Machine-learning estimates, not calculations

| compound | theory | remark | W_sep [J m-2] |
|---|---|---|---|
| Fm-3m Al(100) on P42/mnm SnO2(101) | ML-estimated r2SCAN+rVV10 | this method failed a lab check: work of separation | 2.7 |
| P42/mnm RuO2(101) on I41/amd NbBO4(110) | ML-estimated r2SCAN+rVV10 | this method failed a lab check: work of separation | 1.4 |